ML estimates for materials that may not exist (not simulated directly)

SnCaSi4O10 (space group I4/mcm) was studied in ML-r²SCAN, where its mean lattice thermal conductivity with one isotope of each element at 300 K by the Boltzmann equation in r2SCAN equals 1.63 W/(m K). Within ML-r²SCAN, In4Na3K3Te6 (space group R-3m) is found to have a mean lattice thermal conductivity with one isotope of each element at 300 K by the Boltzmann equation in r2SCAN of 0.69 W/(m K).